Estimates, from a fitted model

Columns: ML-estimated elastic modulus E [GPa]; ML-estimated volume per atom [Å³]
TaNbCr2Te8 | 56, 25.7
SiPOAs | 52, 18.90
Fe3.6Si0.4P0.95 | 200, 11.52
TiHf4InN4 | 290, 13.29
Hf0.7Nb0.3O2 | 240, 11.53
Gd2CdO4 | 120, 15.29
Li2ZnSnO4 [Pc] | 110, 11.44
cubic Ta0.5V0.5C [Fm-3m] | 490, 10.16
Ta0.1V0.9C | 460, 9.47
Nb2N3 | 400, 10.44
TeSrNi | 70, 25.2
Ni4.8Co0.2As2 | 140, 12.08
TaCuSeO | 130, 14.75
Ga4Se3 | 63, 23.0
hexagonal Ba3Rh(HfN)3 [P6_3/m] | 90, 22.1
Al4Na9 | 18, 29.3
MgCuIr3 | 240, 14.47
trigonal Ni3As2 [P-3m1] | 130, 13.15
Mn6Pd16Si7 | 130, 14.34
SrZr2P2O10 | 130, 13.54
Al5Ni3.9Fe0.1Pt | 180, 12.52
V0.7573Nb0.0077Ni2 | 250, 11.29
Nb0.26Mn2.74 | 200, 12.92
AlC2 | 190, 10.69